Estimates, from a fitted model

# ML-estimated forbidden gap [electronvolts]; ML-estimated thermal conductivity λ [W/(m K)]; ML-estimated enthalpy of formation ΔH_f [eV/atom]; ML-estimated Debye temperature Θ_D [K]
K2FeP5O15 is 3.17 2.81 -2.4 415
SrAg2SnO2Se2 is 1.59 0.76 -1.2 202
Gd0.18Sm2.82Pb10Br3O13 is 2.74 1.02 -1.9 185
Rb2IrI3.89Br2.11 is 1.61 0.51 -1.0 107
Ba0.1Tl4Pb0.9Se3 [P4/ncc, #130] is 0.41 0.440 -0.43 127
Cd4As2Cl3 is 1.91 0.98 -0.74 177
Nd6Mg(GeSe7)2 is 1.87 0.73 -1.6 237
AsBi4MnS3Te5 is 0.31 0.67 -0.29 171
YPd0.95Pt0.05Sb is 0.21 1.99 -1.2 281
Er2GaAsS7 is 2.40 1.08 -1.3 275
Ba2MoO5 is 3.48 1.64 -2.8 313
Cs2AgBiBr5.8I0.2 is 2.17 0.325 -1.2 135
KBaCO3F is 6.29 1.37 -2.6 297
Fe2S2.4Se0.6O9 is 3.02 2.39 -1.5 420
In6PtS11 is 1.75 1.97 -0.67 249
TlIn2GaO6 is 2.50 7.0 -1.7 386
SrCoSO [Cmcm] is 1.34 2.56 -1.8 305
Rb4HgAs2 is 1.19 0.89 -0.51 130
Li0.9Zn0.1Ge1.85Ga0.15N3 is 3.69 14.8 -0.51 623
Ga2Ag2SeO3 is 1.94 1.17 -1.2 252
Zn0.96Fe0.04Se is 2.64 7.9 -0.8 270
Li2PtSe2 is 1.27 2.00 -0.9 208
ZnW0.4Mo0.6O4 is 3.47 2.05 -2.0 346
InAs0.67P0.33 is 0.67 14.4 -0.33 259